Crystal, Space group, Functional, L* value
B6PtV2, P3m1, ML-r2SCAN meta-GGA, 77.3
Mn2Pd3Ir3, Pmmm, ML-r2SCAN meta-GGA, 85.0
AgAu6Ba2Bi, C2/m, ML-r2SCAN meta-GGA, 80.7
Br6Cr3I2Sc, Cmm2, ML-r²SCAN+rVV10, 43.2